These calculated values have been blurred a little, so none is exact

Br_int in the +1 charge state in AlAs (zinc-blende) was studied in approximate r2SCAN, where its energy barrier for diffusion (excluding formation) (in all three dimensions) equals 1.2 eV.
Within approximate r2SCAN, Cl migration by the interstitial mechanism in BN (P63/mmc) (hexagonal, charge +1) (remark: The lowest form's or the saddle's largest moves, in the smaller cell and then in HSE06, add up to over 0.8 Å, so HSE06's value is less sure) is found to have a rate-limiting migration barrier (within the (0 0 1) plane) of 0.22 eV.
The Y_Sc-V_Sc pair [-3] in bixbyite Sc2O3 was studied in approximate HSE06, where its hopping barrier for long-range diffusion (along [1 1 -1]) equals 2.87 eV.
Interstitial S diffusion in GaSb (F-43m) (zinc-blende, charge 0) was studied in approximate r2SCAN (remark: The final single points moved r2SCAN's barrier by -0.23 eV, so it depends on the k-points, or on which electronic state a run finds), where its rate-limiting migration barrier (in all three dimensions) equals 0.4 eV.
Within approximate r2SCAN, vacancy-assisted Zr on Ru sites (with V_Ru) in Ru (hcp) is found to have a migration barrier (in all three dimensions) of 2.91 eV.
Cr on interstitial sites, q = +1 in SiC (P63mc) (4H, unpaired electrons: 1) was studied in approximate r2SCAN (remark: If the spin changes on the way, to 3 unpaired electrons, the barrier in r2SCAN could be as low as 3.01 eV; If the spin changes on the way, to 3 unpaired electrons, the barrier in HSE06 could be as low as 3.01 eV; If the spin changes on the way, to 5 unpaired electrons, the barrier in r2SCAN in the smaller cell could be as low as 3.12 eV), where its migration energy (within the (0 0 1) plane) equals 3.2 eV.
Within approximate HSE06, interstitial C atoms, q = -2 in LiTaO3 (R3c) (rhombohedral) (remark: The lowest form's or the saddle's largest moves, in the smaller cell and then in HSE06, add up to over 0.8 Å, so HSE06's value is less sure) is found to have a migration barrier (in all three dimensions) of 1.24 eV.
H in interstitial configuration carrying total charge +1 in zinc-blende InP was studied in approximate HSE06, where its long-range migration barrier (in all three dimensions) equals 1.21 eV.
Al in interstitial configuration [+3] in Cu2O (Pn-3m) (cuprite) was studied in approximate r2SCAN (remark: r2SCAN's barrier changed by +0.39 eV from the smaller supercell to the larger, so it may not be converged in the cell's size; The lowest form's or the saddle's largest moves, in the smaller cell and then in HSE06, add up to over 0.8 Å, so HSE06's value is less sure), where its kinetic barrier to long-range diffusion (in all three dimensions) equals 0.92 eV.
Within approximate r2SCAN, interstitial Zn atoms in the +2 charge state in α-Al2O3 is found to have a migration barrier (in all three dimensions) of 2.35 eV.
Within approximate r2SCAN, interstitial fluorine diffusion in ZrSiO4 (I41/amd) (zircon-type, charge -1) is found to have a migration barrier (along [0 0 1]) of 0.67 eV.
Diffusing Sn interstitials [+2] in Si (diamond-cubic) was studied in approximate HSE06, where its energy barrier for diffusion (excluding formation) (in all three dimensions) equals 1.62 eV.
Within approximate r2SCAN, interstitially diffusing Na [+1] in bulk 2H-MoS2 (remark: r2SCAN's barrier changed by -0.16 eV from the smaller supercell to the larger, so it may not be converged in the cell's size) is found to have an energy barrier for diffusion (excluding formation) (within the (0 0 1) plane) of 1.17 eV.
Zr migration by the interstitial mechanism in BeO (P63mc) (wurtzite, charge +2) was studied in approximate r2SCAN (remark: If the spin changes on the way, to 2 unpaired electrons, the barrier in r2SCAN could be as low as 1.98 eV), where its migration enthalpy (within the (0 0 1) plane) equals 2.3 eV.
Mobile interstitial C [0] in ZnSe (F-43m) (zinc-blende, unpaired electrons: 2) was studied in approximate r2SCAN (remark: If the spin changes on the way, to 0 unpaired electrons, the barrier in r2SCAN could be as low as 0.99 eV; If the spin changes on the way, to 0 unpaired electrons, the barrier in HSE06 could be as low as 0.88 eV; In r2SCAN, in the smaller cell, this record's own spin lies at only 0.86 eV at the highest saddle of the path with 0 unpaired electrons), where its migration barrier (in all three dimensions) equals 0.8 eV.
Interstitial Al atoms in charge state +1 in GaP (F-43m) (zinc-blende) was studied in approximate HSE06, where its migration barrier (in all three dimensions) equals 1.26 eV.